ML-r²SCAN and r²SCAN+rVV10 predicts that CsCuS6 (space group P-1, #2) has a static dielectric constant κ of 7.1.
ML-r2SCAN meta-GGA predicts that RbAsO2 (rubidium metaarsenite) (space group Pbcm, #57) has a static dielectric constant κ of 6.51.
ML-r²SCAN and r²SCAN+rVV10 predicts that ScSi2AgTe5S (space group P-1, #2) has a static dielectric constant κ of 12.4.
ML-r²SCAN and HSE06 gives LiLaP4O12 (lithium lanthanum tetraphosphate) (space group C2/c, #15) a static dielectric constant κ of 6.28.
ML-HSE06 hybrid DFT predicts that CsNaO (space group P-4c2) has a static dielectric constant κ of 13.6.
ML-HSE06 hybrid DFT gives C7H5O2Cl (chlorobenzoic acid) (space group P-1, #2) a static dielectric constant κ of 3.99.
ML-r²SCAN and r²SCAN+rVV10 gives LaBr3 (space group P63/m) a static dielectric constant κ of 9.2.
ML-r²SCAN and HSE06 predicts that Ag2SiSe3 (space group Imm2, #44) has a static dielectric constant κ of 10.3.